elemental tin (Sn) [I4_1/amd, No. 141], dilute limit of Bi doping
functional: ML-r²SCAN
E_sol relative to the pure solute element: 0.2 eV

FeTaS3 [P2_1/m, No. 11], single Fe ↔ Ta site swap, charge: 0
functional: ML-r2SCAN+rVV10
energy cost of swapping two nearby atoms: 1.8 eV

PdAu7Bi2As2 [I4/mmm]
functional: ML-r²SCAN
bulk modulus B0: 99 GPa

Pb3Ag on amorphous HfO2
functional: ML-r²SCAN
remark: a learned potential made the glass
work of separation W_sep without relaxation: 0.2 J/m²

amorphous Zr51In19Sn19Ni11 oxide
functional: ML-r2SCAN+rVV10
remark: a learned potential made the glass
E: 127 GPa

Ni15InAlSi7O32 [Cm, No. 8], at 300 K
functional: ML-r2SCAN+U
monoisotopic lattice thermal conductivity: 13 W m⁻¹ K⁻¹

barium metaniobate (BaNb2O6) [Fm-3m, No. 225]
functional: ML-HSE06
formation energy per atom: -2.9 eV atom⁻¹

Na21Sb7AsSe23 [P1, No. 1], sodium vacancy, in the growth that favours it most
functional: ML-r2SCAN with HSE06 band edges
remark: further charges may be stable
formation energy (EF = Eg/2): 0.5 eV

Pt5SbSe3 [P-1, No. 2]
functional: ML-rev-vdW-DF2
formation energy per atom: -0.3 eV atom⁻¹

SrTm2O4 [Pnma, No. 62]
functional: ML-HSE06
electronic part of the relative permittivity (εel): 3.7

ordered Cs0.5Na2Li0.5Lu5O9 [C2/m, No. 12]
functional: ML-r²SCAN
formation energy per atom: -3.3 eV atom⁻¹

stack of two NiTe monolayers
functional: ML-r2SCAN+rVV10
remark: this method failed a lab check
work of separation: 0.61 J/m²